ML-r²SCAN predicts that Ag1 F6 Pd1 (space group #2) (at a temperature of 300 K) has an isotopically pure κph of 2.60 W m-1 K-1.

ML-r²SCAN predicts that tungsten dissolved at low concentration in ruthenium (Ru) (space group #194) has a ΔH_sol (elemental solute reference) of -0.19 eV.